Rough figures, taken from calculations and perturbed at random

4H-SiC (P63mc), vacancy of C next to a vacancy of C | approximate HSE06 hybrid DFT | double donor level (2+/+) above E$_{v}$ 0.96 eV
monoclinic ZrO$_{2}$, interstitial Ni (Ni$_\text{i}$) diffusion, neutral charge state | approximate r2SCAN meta-GGA | migration barrier within the (1 0 0) plane 1.88 eV